Machine-learning estimates, not calculations

1. monoclinic NdCuS$_{2}$ (001)/hexagonal MoS$_{2}$ (0001) interface: ML-estimated r2SCAN+rVV10 work of separation 0.26 J/m2
2. I41/amd Sn(110) on Pm-3n V3Sb(110): ML-estimated r2SCAN+rVV10 work of separation 3.7 J/m2
3. orthorhombic PdGe (011)/bcc Cr (100) interface: ML-estimated r2SCAN+rVV10 work of separation 2.64 J/m2
4. hexagonal La$_{10}$Si$_{8}$O$_{3}$ (10-10)/hexagonal Na$_{3}$Sb (10-10) interface: ML-estimated r2SCAN+rVV10 (remark: this method failed a lab check: work of separation) work of separation 0.88 J/m2
5. P63/mmc Zr(10-11) on P6/mmm TaB2(10-12): ML-estimated r2SCAN+rVV10 work of separation 5.2 J/m2
6. cubic HoTl (111)/hexagonal Ta$_{2}$GaC (0001) interface: ML-estimated r2SCAN+rVV10 work of separation 3.23 J/m2
7. rock-salt NdSb (100)/cubic GaAs (100) interface: ML-estimated r2SCAN+rVV10 (remark: this method failed a lab check: work of separation) work of separation 0.97 J/m2
8. cubic ScS (100)/cubic HfRu (110) interface: ML-estimated r2SCAN+rVV10 work of separation 1.96 J/m2
9. trigonal Ti$_{2}$O (0001)/tetragonal NbAs (001) interface: ML-estimated r2SCAN+rVV10 work of separation 4.7 J/m2
10. orthorhombic YCuS$_{2}$ (100)/PbFCl-type CaHBr (001) interface: ML-estimated r2SCAN+rVV10 work of separation 0.28 J/m2
11. fcc Pd (110)/α-CdP$_{2}$ (100) interface: ML-estimated r2SCAN+rVV10 (remark: this method failed a lab check: work of separation) work of separation 2.61 J/m2
12. L12 NbIr$_{3}$ (110)/hexagonal C (0001) interface: ML-estimated r2SCAN+rVV10 work of separation 0.99 J/m2
13. antiperovskite Sr$_{3}$BiN (110)/ferroelectric orthorhombic ZrO$_{2}$ (110) interface: ML-estimated r2SCAN+rVV10 work of separation 1.58 J/m2
14. tetragonal Sn (100)/hexagonal MgB$_{2}$ (10-11) interface: ML-estimated r2SCAN+rVV10 work of separation 1.41 J/m2
15. orthorhombic TiGe$_{2}$ (010)/trigonal Ag$_{2}$BaS$_{2}$ (0001) interface: ML-estimated r2SCAN+rVV10 (remark: this method failed a lab check: work of separation) work of separation 0.95 J/m2
16. tetragonal MnIr (112)/cubic Si (110) interface: ML-estimated r2SCAN+rVV10 (remark: this method failed a lab check: work of separation) work of separation 3.93 J/m2
17. rhombohedral KNdS$_{2}$ (10-14)/kesterite Cu$_{2}$ZnGeTe$_{4}$ (001) interface: ML-estimated r2SCAN+rVV10 work of separation 0.76 J/m2
18. CuPd (110) on a Ti-terminated Ti$_{2}$AlC (0001) substrate: ML-estimated r2SCAN+rVV10 (remark: this method has passed no lab check, and failed one on pairs that react) work of separation 4.83 J/m2
19. hexagonal LiPd (0001)/orthorhombic Y$_{3}$TaO$_{7}$ (110) interface: ML-estimated r2SCAN+rVV10 (remark: this method failed a lab check: work of separation) work of separation 1.43 J/m2
20. Pb (001) on a VB (111) substrate: ML-estimated r2SCAN+rVV10 (remark: this method has passed no lab check, and failed one on pairs that react) work of separation 1.72 J/m2
21. I4/mmm ZrH2(101) on P21/m TiS3(001): ML-estimated r2SCAN+rVV10 (remark: this method failed a lab check: work of separation) work of separation 2.05 J/m2
22. orthorhombic PtSi (011)/oP$_{10}$-CrB$_{4}$ (100) interface: ML-estimated r2SCAN+rVV10 work of separation 3.98 J/m2
23. cubic HfRu (110)/cubic TiCoSb (110) interface: ML-estimated r2SCAN+rVV10 (remark: this method failed a lab check: work of separation) work of separation 3.63 J/m2
24. Im-3m W(100) on P63mc ZnO(10-10): ML-estimated r2SCAN+rVV10 (remark: this method failed a lab check: work of separation) work of separation 2.74 J/m2